ML estimates for known or invented materials (not calculations)

ML-DFT-r2SCAN run on tetragonal VMnAl (I4mm) finished: ρλ product along the least favorable axis = 63 ×10⁻¹⁶ Ω m²
ML-DFT-r2SCAN run on rhombohedral Y4ZrZn12C (R-3m) finished: ρλ product along the least favorable axis = 24.9 ×10⁻¹⁶ Ω m²
ML-DFT-r2SCAN run on tetragonal Fe4In5 (I4/mmm) finished: ρλ product along the least favorable axis = 16.9 ×10⁻¹⁶ Ω m²
ML-r2SCAN+rVV10 run on hexagonal BaRhBi (P-6m2) finished: ρλ product along the least favorable axis = 53 ×10⁻¹⁶ Ω m²
ML-DFT-r2SCAN run on tetragonal Co3CrZn2 (P4/mmm) finished: ρλ product along the least favorable axis = 40.4 ×10⁻¹⁶ Ω m²
ML-DFT-r2SCAN run on orthorhombic LaFeGa4 (Pmma) finished: ρλ product along the least favorable axis = 50.0 ×10⁻¹⁶ Ω m²
ML-DFT-r2SCAN run on orthorhombic Ga2SiTe9Pt12 (Cmm2) finished: ρλ product along the least favorable axis = 72 ×10⁻¹⁶ Ω m²
ML-DFT-r2SCAN run on monoclinic Zr4Zn15Fe2Ge15 (Cm) finished: ρλ product along the least favorable axis = 107 ×10⁻¹⁶ Ω m²
ML-DFT-r2SCAN run on orthorhombic Sc2NiSi3 (Amm2) finished: ρλ product along the least favorable axis = 24.8 ×10⁻¹⁶ Ω m²
ML-DFT-r2SCAN run on orthorhombic LaYCoNi (Amm2) finished: ρλ product along the least favorable axis = 35.9 ×10⁻¹⁶ Ω m²
ML-DFT-r2SCAN run on rhombohedral Sr2GaZn3Sn4 (R-3m) finished: ρλ product along the least favorable axis = 233 ×10⁻¹⁶ Ω m²
ML-DFT-r2SCAN run on tetragonal NiPdGe (P4/nmm) finished: ρλ product along the least favorable axis = 31.7 ×10⁻¹⁶ Ω m²
ML-DFT-r2SCAN run on Ba2ZnCu3O7 (Pmmm) finished: ρλ product along the least favorable axis = 215 ×10⁻¹⁶ Ω m²
ML-DFT-r2SCAN run on monoclinic Mg3Rh2Ge4 (C2/m) finished: ρλ product along the least favorable axis = 25.1 ×10⁻¹⁶ Ω m²
ML-DFT-r2SCAN run on tetragonal Sc6Ni2Pt (P4mm) finished: ρλ product along the least favorable axis = 35.5 ×10⁻¹⁶ Ω m²
ML-DFT-r2SCAN run on tetragonal Sr2Ni4AlGe3 (P-4m2) finished: ρλ product along the least favorable axis = 20.9 ×10⁻¹⁶ Ω m²
ML-DFT-r2SCAN run on triclinic BaIrZr4Si2 (P1) finished: ρλ product along the least favorable axis = 49.0 ×10⁻¹⁶ Ω m²
ML-DFT-r2SCAN run on orthorhombic Hf2Co3Ni4 (Fmmm) finished: ρλ product along the least favorable axis = 17.8 ×10⁻¹⁶ Ω m²
ML-DFT-r2SCAN run on Ba3Sc6Zn9Pd2 (P2/m) finished: ρλ product along the least favorable axis = 51 ×10⁻¹⁶ Ω m²
ML-r2SCAN+rVV10 run on BaPF (P21/m) finished: ρλ product along the least favorable axis = 716 ×10⁻¹⁶ Ω m²
ML-DFT-r2SCAN run on rhombohedral Ca3MgZn8 (R3m) finished: ρλ product along the least favorable axis = 15.0 ×10⁻¹⁶ Ω m²
ML-DFT-r2SCAN run on hexagonal MgZn5 (P6/mmm) finished: ρλ product along the least favorable axis = 11.4 ×10⁻¹⁶ Ω m²
ML-DFT-r2SCAN run on trigonal Rh2FeGe (P-3) finished: ρλ product along the least favorable axis = 23.7 ×10⁻¹⁶ Ω m²
ML-DFT-r2SCAN run on AlPd4Au2 (Cmmm) finished: ρλ product along the least favorable axis = 19.4 ×10⁻¹⁶ Ω m²
ML-DFT-r2SCAN run on PTa2Mn9 (R-3m) finished: ρλ product along the least favorable axis = 47.2 ×10⁻¹⁶ Ω m²
ML-DFT-r2SCAN run on tetragonal Al6ZnIn8GePd (P4/m) finished: ρλ product along the least favorable axis = 12.3 ×10⁻¹⁶ Ω m²
ML-DFT-r2SCAN run on orthorhombic SrCaAuGe (Amm2) finished: ρλ product along the least favorable axis = 69 ×10⁻¹⁶ Ω m²
ML-r2SCAN+rVV10 run on monoclinic Cu4Ag2Sb3Se3 (Pc) finished: ρλ product along the least favorable axis = 68 ×10⁻¹⁶ Ω m²
ML-DFT-r2SCAN run on monoclinic Sc6MnZn3 (C2) finished: ρλ product along the least favorable axis = 55 ×10⁻¹⁶ Ω m²
ML-DFT-r2SCAN run on hexagonal La3Ta2V3Zn3Ge4 (P6_3/mmc) finished: ρλ product along the least favorable axis = 75 ×10⁻¹⁶ Ω m²
ML-DFT-r2SCAN run on trigonal CuIr8Al6 (P-3) finished: ρλ product along the least favorable axis = 19.9 ×10⁻¹⁶ Ω m²
ML-DFT-r2SCAN run on Y3Mg2In3 (R3m) finished: ρλ product along the least favorable axis = 45.4 ×10⁻¹⁶ Ω m²